Estimates, from a fitted model

For each compound: ML-estimated volume per atom [Å³]; ML-estimated thermal conductivity [W/(m K)]; ML-estimated formation energy [eV per atom]; ML-estimated shear modulus [GPa]; ML-estimated melting point T_m [K]
Cs4Cr9Se9: 25.0, 1.0, -0.84, 14.9, 1324
B1 Br1 C9 O1 Pt5: 15.21, 6.3, 0.08, 24.9, 1208
K3 O8 S2 Ti1: 14.77, 1.7, -2.22, 23.3, 1053
H7 Hg9 I2 Mo1: 20.1, 1.3, 0.08, 9.0, 486
Br9 O2 Ru5: 23.6, 1.4, -0.55, 12.5, 690
F7 Rb3 Sb1: 18.82, 0.75, -2.73, 10.3, 825
C5 Cl2 Mg2 O15 Sr3: 12.89, 1.9, -2.34, 30.9, 1199
LiIr<sub>0.9</sub>Pt<sub>1.1</sub>Se<sub>4</sub>: 20.1, 2.5, -0.55, 24.4, 1194
Cd7 Cu6 P8 Rb2: 20.4, 1.7, -0.27, 29.5, 1120
Co8 Ir1: 11.53, 76, 0.00, 90, 1699
Cu2 Ge1 Nd1: 17.93, 15, -0.52, 42.0, 1358
Er2Ti3Sb4: 22.1, 7.5, -0.82, 45.2, 1829
Ag1 Ca3 F20 Na3: 14.48, 1.6, -2.32, 11.1, 606
In1 Na6 Sb3: 30.3, 1.1, -0.48, 10.7, 995
Ca3 Ge4 Li1 (space group P6<sub>3</sub>mc, no. 186): 23.1, 7.3, -0.58, 33.7, 1291
C12 Mn8 N7 Pr21: 18.24, 2.0, -0.74, 47.5, 1657
Er8 O21 Sr5 Zn4: 13.24, 2.0, -3.29, 71, 2038
H<sub>9</sub>AgC<sub>5</sub>Br<sub>3</sub>N: 13.11, 1.1, -0.16, 4.59, 426
CsScV2H2O8: 14.37, 2.0, -2.43, 23.9, 1203
Dy26 Mg9 Ru8: 26.0, 1.7, -0.28, 26.1, 1123
C2 Cl2 Se3: 24.6, 1.8, 0.17, 5.3, 376
As4 Ba3 K2 O14: 16.83, 1.6, -2.28, 24.3, 1325
EuSiSn: 24.8, 10, -0.59, 32.3, 1298
Ce1 Zr2 (space group Fd-3m, no. 227): 26.9, 10, -0.06, 20.2, 1426
K3Ca2TaO6: 15.52, 2.1, -2.77, 43.7, 1816
Ce1 H2 I1 Ni4 O8: 11.25, 2.8, -1.56, 49.1, 1429
Al12 Ho1 Sc3: 17.90, 57, -0.46, 66, 1603
Bi1 Cl3 Cs1: 34.8, 0.41, -1.50, 8.5, 771
La<sub>2</sub>Ti<sub>1.7</sub>Ce<sub>0.3</sub>O<sub>7</sub>: 12.48, 2.0, -3.64, 75, 1997
As2 Se4 Zn1: 24.8, 1.2, -0.32, 14.9, 741
Cs4BeAs14: 32.2, 0.78, -0.32, 10.2, 863
SrH4 (space group C2/m): 11.58, 3.9, -0.38, 22.0, 841